ML-DFT-r2SCAN gives CaO<sub>2</sub> (calcium peroxide) in #139 an energy of the next conduction band above the lowest one of 0.8 eV.